A fitted model's guesses for materials that may not exist (not calculations)

CaLaNbCuO₅(011̄) slab in P1 by ML-r2SCAN → ionization potential 3.39 eV
CaTb₂Se₄(100) slab in Pnma by ML-r2SCAN (remark: 4f levels left out) → ionization potential 5.34 eV